Estimates, from a fitted model

# ML-estimated forbidden gap [electron-volts]; ML-estimated formation enthalpy [eV atom⁻¹]; ML-estimated indentation hardness [GPa]; ML-estimated highest phonon frequency [meV]; ML-estimated heat conductivity [W/(m K)]
WSe₁.₉₆Te₀.₀₀₆S₀.₀₁₄ is 1.6, -0.63, 4.10, 41.2, 26
AgEuS₉Sb₁₃Se₁₂ is 1.1, -0.36, 1.00, 36.4, 0.76
CsBr₀.₃Cl₀.₇ is 7.5, -2.25, 0.213, 14.2, 0.72
Cu₂HfSe₅Sr₂ is 1.3, -1.43, 2.12, 27.3, 0.8
BiNaO₆Sn₂ is 3.1, -1.77, 7.4, 91.1, 2.4
LiSb is 0.57, -0.44, 1.40, 34.7, 6.8
Na0.6Sr3Li5.4Ta2O11 is 4.6, -2.85, 6.1, 94.9, 1.7
Al₀.₁Mn₁.₉O₃ is 1.6, -2.07, 10.5, 89.0, 3.5